Estimates, from a fitted model

Columns: ML-estimated atomic volume Ω [Å³ per atom]; ML-estimated melting point [K]
Ca4LiTa3O12 is 12.31 2033
Gd₂S₂O₇ is 13.03 1379
CICl₆ is 28.1 283
HfFe3Sn2 is 16.28 1662
V₂MnTe₂O₁₀ is 12.91 1041
SrLuCo₂S₅ is 19.26 1428
orthorhombic NaGe₂H₃O₆ (Fdd2, orthorhombic) is 11.13 800
tetragonal CsMgAs (P4/nmm, tetragonal) is 30.9 1280
SrDyTlS₃ is 26.3 1557
SnPH5NS4F is 16.03 563
Yb5O6 is 14.39 2355
Sb₃Pb₇ is 30.6 564
SrZr(GeO₃)₃ is 14.39 1786
monoclinic CoH₂BrO₅ (C2/c, monoclinic) is 11.27 635
H₆C₄Br₃ClO₅ is 14.20 312
Cd0.09Zn0.91S is 20.3 1741
GaP3N3I3Cl6 is 28.5 466
Ir₄Mn₅ is 13.65 1956
Cs₃AgMo₂H₁₂O₁₄ is 13.49 604
Y₂NiMnS₆ is 19.15 1371
Lu₁.₉₈Yb₀.₀₂O₃ is 14.09 2727
Rh₆H₃SO₂ is 10.52 1177
Na₂Ta₂SbCl₁₇ is 27.7 508
NiTiSi₂O₇ is 10.83 1725